Estimates for ideal, clean interfaces

surrogate r2SCAN+rVV10 predicts that silver(100) grown on platinum monogermanide (011) has a W_sep of 1.83 J/m^2.
surrogate r2SCAN+rVV10 gives dinickel silicide (100) grown on Hf₂N₂S(011̄1) (remark: this method failed a lab check: work of separation) a W_sep of 2.15 J/m^2.